# Machine-learning estimates for possibly hypothetical materials

Ni3Si(110)/Ca2PI(0001) stack, fit 2; ML-r2SCAN+rVV10 with HSE06 band edges (remark: this method failed a lab check); p-SBH 1.26 eV
Pm-3n W(111) on Aea2 Si2CN4(100); ML-r2SCAN+rVV10 with HSE06 band edges (remark: this method failed a lab check); p-SBH 2.86 eV
TaIr3(100)/perovskite CaSnO3(100) stack; ML-r2SCAN+rVV10 with HSE06 band edges (remark: this method failed a lab check); p-SBH 3.76 eV
Fm-3m Ag(100) on Pna21 BeSiN2(100); ML-r2SCAN+rVV10 with HSE06 band edges (remark: this method failed a lab check); p-SBH 2.77 eV
WC(10-10)/CaNb2O4(100) stack; ML-r2SCAN+rVV10 with HSE06 band edges (remark: this method failed a lab check); p-SBH 0.32 eV
MgAu(110)/orthorhombic BaTiO3(100) stack; ML-r2SCAN+rVV10 with HSE06 band edges (remark: this method failed a lab check); p-SBH 3.36 eV
I4/m Ti5Te4(110) on Pnma GdScO3(001), fit 2; ML-r2SCAN+rVV10 with HSE06 band edges (remark: this method failed a lab check; 4f levels left out); p-SBH 3.77 eV
Ru(10-11)/Cu2ZnGeTe4(001) stack; ML-r2SCAN+rVV10 with HSE06 band edges (remark: this method failed a lab check); p-SBH 0.13 eV
Mo2N(101)/AlGaN2(100) [wurtzite (11-20)] stack; ML-r2SCAN+rVV10 with HSE06 band edges (remark: this method failed a lab check); p-SBH 2.59 eV
Bi3Se4(0001)/BaHfN2(001) stack; ML-r2SCAN+rVV10 with HSE06 band edges (remark: this method failed a lab check); p-SBH 0.31 eV
hexagonal NbN(10-11)/InGaP2(001) [zincblende (100)] stack; ML-r2SCAN+rVV10 with HSE06 band edges (remark: this method failed a lab check); p-SBH 0.99 eV
Pt2Si3(0001)/rhombohedral Al2O3(0001) stack; ML-r2SCAN+rVV10 with HSE06 band edges (remark: this method failed a lab check); p-SBH 4.18 eV